Approximate values: calculated results with some random noise added.

Within the approximate r²SCAN+rVV10 approximation, the unrelaxed separation energy per unit area for monolayer SnO on Al(111) takes the value about 0.01 J/m2.
What does approximate HSE06 give for the conduction band offset (Ge relative to Si) of the interface between Ge and the Si(111) substrate? 0.51 eV.
The approximate r²SCAN+rVV10 with HSE06 band edges value of the valence band offset (film relative to the substrate) for SnO2(100) on top of LaOF(100) is about -1.0 eV.
Checked the approximate r2SCAN unrelaxed interfacial separation energy per unit area for the interface between crystalline VAlN2 and Al2O3, with 2 interfacial O atoms per nm² (remark: a learned potential made the glass) and got 3.15 J/m2.
Checked the approximate r²SCAN (VASP, relaxed) electron barrier height shift for substitutional S on Ge site 3 (1 Ti and 4 Ge neighbors) in layer 2 of the a-Ti0.50Ge0.50/Ge interface (sample 2) and got about -0.29 eV.
Entry for titanium-vacancy-assisted migration of titanium-site zinc in hcp Ti: approximate r2SCAN vacancy–solute binding energy (positive values indicate attraction) = about 0.01 eV.
Question: For a complex of zirconium incorporated on the silicon sublattice and a fluorine interstitial in alpha-quartz SiO2 (P3_221, #154) (remark: Zr_Si–F_i can rearrange into a lower defect; F_i can rearrange into a lower defect), what is the pairing energy (neutral defects, positive means attraction) in approximate HSE06? Answer: 0.84 eV.
In the case of substitutional Mn on the Al or Ga site at the AlN/GaN(0001) heterointerface (areal density 2.85 × 10¹⁴ cm⁻²) (remark: a nearly equal site gives another shift), the E_seg (relative to bulk AlN) from approximate HSE06 is about 0.0 eV.
When diffusion of interstitial platinum in ZnO (neutral) is treated with approximate r2SCAN, the migration energy in the (0 0 1) plane is about 1.1 eV.
As for an AlxGa1−xAs (x = 0.75)/AlAs heterostructure on a (001) AlAs substrate, the conduction band offset (second layer relative to the first layer) with approximate HSE06 with spin–orbit coupling comes out at -0.3 eV.
Our approximate HSE06 estimate of the 3D migration barrier for diffusion of interstitial nitrogen in fluorite-type CaF2 (+1 charge state, unpaired electrons: 2) is 1.0 eV.
Next is a complex of nitrogen incorporated on the oxygen sublattice and zinc incorporated on the gallium sublattice in β-Ga2O3, where approximate HSE06 puts the pairing energy (neutral defects, positive means attraction) at 0.71 eV.
For Cu in Ag at 700 K, the most negative segregation energy expected from approximate r2SCAN is about 0.00 eV.
The approximate r²SCAN+rVV10 with HSE06 band edges data give the n-type SBH for P63/mmc Ho(10-10) on R-3 ZnSnF6(01-12) (remark: this method failed a lab check: a barrier's change between two metals on one substrate; 4f levels left out) as 1.12 eV.
With exchange and correlation described by approximate HSE06, the E_seg (relative to bulk GaAs) for substitutional B on the Al or Ga site at the Al0.25Ga0.75As/GaAs(001) heterointerface (areal density 1.56 × 10¹⁴ cm⁻²) is about 0.0 eV.
Next is a complex of carbon incorporated on the oxygen sublattice and strontium incorporated on the hafnium sublattice in ferroelectric orthorhombic HfO2, where approximate HSE06 puts the pairing energy (neutral defects, positive means attraction) at 4.6 eV.
